Machine-learning estimates, not calculations

## CuAu(101) on C(0001) (graphite structure)
ML-predicted r2SCAN+rVV10 results
remark: this method failed its lab check
interfacial work of separation: 0.45 J/m²

## Ir(111) (Fm3̄m) with a Rh₂P(111) (Fm3̄m) overlayer
ML-predicted r2SCAN+rVV10 results
interfacial work of separation: 3.59 J/m²

## Pbcn FeAl3Si2(100) on Cmcm CaTi2O4(001)
ML-predicted r2SCAN+rVV10 results
interfacial work of separation: 2.22 J/m²

## CdS(100) (F4̄3m) with a ThN(100) (Fm3̄m) overlayer
ML-predicted r2SCAN+rVV10 results
remark: this method failed a lab check: work of separation
interfacial work of separation: 1.56 J/m²

## Immm LiC(011) on R-3m GaGeTe(0001)
ML-predicted r2SCAN+rVV10 results
interfacial work of separation: 0.3 J/m²

## P213 CoSi(100) on I4/mcm Mo5Ge3(100)
ML-predicted r2SCAN+rVV10 results
interfacial work of separation: 2.72 J/m²

## P6/mmm YGa2(0001) on P63/mmc Ta2GaC(0001)
ML-predicted r2SCAN+rVV10 results
interfacial work of separation: 3.9 J/m²

## Pm-3n W(100) on Pm-3m YZn(100)
ML-predicted r2SCAN+rVV10 results
interfacial work of separation: 4.24 J/m²